Estimates only: a machine-learned model predicted what each named method would give, and no value below is a calculation or measurement. Some random noise has been added.

For the binding energy (positive if they attract) (between neutral defects) for the Ba–Mg complex (Ba_Ge–Mg_Ge) in diamond-cubic Ge (Fd-3m, No. 227), the ML-estimated HSE06 hybrid DFT value is 2.4 eV.
The best-site segregation energy (interface minus semiconductor interior) that ML-estimated r2SCAN meta-GGA assigns to P at a site normally held by Si located at the silicon(001)/ScCu boundary (remark: an idealized interface) is -0.8 eV.
For reference, the ML-estimated HSE06 hybrid DFT defect-pair binding energy for one Li atom in place of a host Mo atom and an added Hf atom on top of the layer side by side in monolayer molybdenum diselenide (remark: all defects neutral) is 5.49 eV.
We consider B on Si's site next to interstitial Sc in α-quartz SiO2 (P3221), for which the ML-estimated HSE06 hybrid DFT binding energy of the complex (neutral defects, energy cost of separating the pair) is 7.6 eV.
Note on S on a host lattice site at the interface of SiGe(001) with an overlayer of Ti0.6Zn0.4O1.6 (remark: an idealized interface; a learned potential made the glass): interfacial segregation energy (energy at the preferred interface site, taking the semiconductor interior as zero) with ML-estimated r2SCAN meta-GGA is about -1.3 eV.
The ML-estimated r2SCAN meta-GGA prediction for the best-site segregation energy of yttrium oxide on silicon(001) with an extra Cu atom between lattice sites at the interface (remark: an idealized interface; a learned potential made the glass) is -0.41 eV.
[ML-estimated r2SCAN meta-GGA] The interface segregation energy for one Ga atom in place of a host Si atom at the silicon(111) face beneath a layer of Er5Si3 (remark: an idealized interface) is -1.5 eV.
Question: For a pair made of As substituting for La and an interstitial Cu atom (As_La–Cuᵢ) in A-lanthanum oxide, what is the pair binding energy (isolated defects minus complex) for neutral defects in ML-estimated HSE06 hybrid DFT? Answer: about 2.22 eV.
